ML-DFT (r2SCAN) gives cubic PdRuAl2 (Fm-3m, No. 225) a ρ_calc of 8.01 g/cm^3.
ML-r2SCAN+U predicts that triclinic MgNi2Ge3O9 (P-1, No. 2) (300 K) has a median free path of the heat carriers of 60 nm.
ML-r2SCAN+U predicts that orthorhombic CuAlO(NbO4) (Pnma, No. 62) has a largest atomic magnetic moment of 0.72 μ_B.
ML-r2SCAN+rVV10 predicts that a film of monoclinic Sr2Ru3O10(10-1) on L12 NbIr3(100) has a shortest nearest-neighbour distance across the interface of 1.85 angstrom.